Machine-learning estimates, not calculations

ZB GaAs, (Fe(Ga) + Na(Ga)) complex; ML-predicted HSE (remark: shallow levels aren't counted); charge-state transition level (0/−) under the CBM: 1.16 eV
O2 Zr1 in P21/c, interstitial Cr (Cr(i)) diffusion, monoclinic, q = 0; ML-estimated HSE; migration barrier: 2.42 eV
cubic Sc2O3, (Al(Sc) + Va(O)) complex; surrogate HSE; association energy (positive means attraction) for (Al(Sc)-Va(O))^+ formed from Al(Sc)^0 + Va(O)^+: 0.27 eV
zinc-blende Si0.5Ge0.5, (Se(Ge) + Va(Si)) complex, ordered alloy phase; ML-predicted HSE (remark: shallow levels aren't counted); charge-state transition level (0/−) referenced to the VBM: 0.62 eV
diamond cubic Si in Fd-3m, (In(Si) + Na(Si)) complex; ML-predicted HSE; association energy (positive means attraction) for (In(Si)-Na(Si))^2- formed from In(Si)^- + Na(Si)^-: 0.44 eV
Ga1 In1 O4 Zn1 in P2/m, (Al(In) + Mg(Ga)) complex, ordered alloy phase; ML-predicted HSE (remark: shallow levels aren't counted); charge-state transition level (+/0) referenced to the VBM: 0.14 eV
zinc-blende ZnSe in F4̄3m, substitutional boron impurity at the zinc site neighboring a substitutional iron impurity at the zinc site; ML-predicted HSE; association energy (positive means attraction) for (B(Zn)-Fe(Zn))^+ formed from B(Zn)^+ + Fe(Zn)^0: 0.16 eV
wurtzite AlN in P63mc, (Cl(N) + N(i)) complex; ML-HSE; association energy (positive means attraction) for (Cl(N)-N(i))^2+ formed from Cl(N)^2+ + N(i)^0: -0.42 eV